Surrogate-model predictions

We ran ML-estimated HSE06 on the N_{i}-Au_{Si} complex in Si and found that its binding energy of the complex (> 0 is attractive) for Au_{Si}^× + N_{i}^× -> (Au_{Si}–N_{i})^× is 1.46 eV.

When the Ta_{Ga}-F_{O} complex in monoclinic Ga2O3 is calculated with surrogate HSE06, the binding energy of the complex (> 0 is attractive) for F_{O}^• + Ta_{Ga}^× -> (F_{O}–Ta_{Ga})^• is 0.01 eV.

When the Sc_{Hf}-Re_{Hf} complex in baddeleyite-type HfO2 is calculated with surrogate HSE06, the binding energy of the complex (> 0 is attractive) for Fermi level at the host's own trapped hole's level is 0.14 eV.

We ran ML-predicted HSE06 on the Cl_{i}-Si_{Al} complex in rhombohedral LaAlO3 (space group R-3c, rhombohedral) and found that its binding energy of the complex (> 0 is attractive) for EF at midgap is 0.18 eV.

We ran ML-HSE06 on the V_{N}-Br_{N} complex in β-Si3N4 and found that its binding energy of the complex (> 0 is attractive) for EF at the VBM is -1.67 eV.

We ran surrogate HSE06 on F on O's site next to interstitial Be in alpha-Al2O3 (space group R-3c) and found that its binding energy of the complex (> 0 is attractive) for F_{O}^• + Be_{i}^•• -> (F_{O}–Be_{i})^••• is -0.8 eV.

We ran surrogate HSE06 on the N_{i}-Sn_{Ga} complex in GaN and found that its binding energy of the complex (> 0 is attractive) for EF at the VBM is -1.33 eV.

We ran ML-HSE06 on the N_{O}-As_{O} complex in HfZrO4 (space group Pc, monoclinic) (atomically ordered alloy) and found that its binding energy of the complex (> 0 is attractive) for As_{O}^••• + N_{O}^• -> (As_{O}–N_{O})^•••• is 2.77 eV.